Read every value below as a machine-learned estimate of what the stated method would give, not as a calculation or measurement. Some random noise has been added.

Within the ML-DFT (r2SCAN) approximation, the segregation energy for interstitial Sc at the interface that silicon(110) forms with Sr₅Ge₃ (relaxed from COD 8101451) (remark: an idealized interface) takes the value -1.8 eV.
The ML-hybrid DFT (HSE06) prediction for the total complex binding energy (summed formation energies of the neutral constituents minus that of the neutral cluster) of the dopant-decorated vacancy MgC2V in α-Ge is 2.5 eV.
For palladium(111) on magnesium aluminate (001) with 1/3 ML of S where the two meet (remark: this method failed a lab check: a work of adhesion's change between two substrates), we find the ML-r2SCAN+rVV10 relaxed film-substrate work of separation to be 0.35 J/m².
At the ML-DFT (r2SCAN) level, the film-substrate work of separation (including relaxation, with the impurity remaining on the surface where it is more stable) for the gold(111)/Nb-terminated niobium diboride (0001) junction incorporating 1/2 ML of F (remark: not checked against measurements) is 1.31 J/m².
With ML-DFT (r2SCAN), the dopant segregation energy (positive if the dopant prefers the semiconductor interior to every interface site) for the Nb₆C₅/silicon(111) heterointerface hosting F at an interstitial site (remark: an idealized interface) is about -1.4 eV.
As for a H–O defect pair (H_i–O_i) in ZnO (zinc oxide), the binding energy (positive if they attract) (between neutral defects) with ML-hybrid DFT (HSE06) comes out at 2.1 eV.
Note that the ML-r2SCAN+rVV10 relaxed film-substrate work of separation for the silver(111)/dititanium nitride (101) interface after the addition of N impurities at 9.7e14 cm⁻² (remark: this method has passed no lab check, and failed one on pairs that react) is about 1.58 J/m².
Next is a vacancy on the O sublattice paired with the vanadium interstitial in rock-salt magnesia, where ML-hybrid DFT (HSE06) puts the binding energy (positive if they attract) (between neutral defects) at 3.8 eV.
The work of separation obtained with ML-r2SCAN+rVV10 for the indium(101)-on-nickel disilicide (110) interface carrying O at 4.9 atoms per nm² (remark: this method has passed no lab check, and failed one on pairs that react) is about 0.92 J/m².
For a complex of an interstitial copper atom and an antimony-on-zinc substitution (Cu_i–Sb_Zn) in cubic zinc(II) selenide, the ML-hybrid DFT (HSE06) pair binding energy (neutral defects, energy cost of separating the pair) is about 0.76 eV.
The ML-hybrid DFT (HSE06) value of the pairing energy (positive means attraction) for neutral pair from neutral constituents for a defect pair of S on a lattice site and Br on a lattice site in Si is 2.51 eV.
Result for an interface between Pt₃Sn (relaxed from COD 1523555) and germanium(001) containing an extra Zn atom between lattice sites (remark: an idealized interface), ML-DFT (r2SCAN) level, interfacial dopant segregation energy: about -3.1 eV.
In the case of one Pt atom in an interstitial position at the interface that silicon(110) forms with cadmium (remark: an idealized interface), the interfacial dopant segregation energy from ML-DFT (r2SCAN) is -1.56 eV.
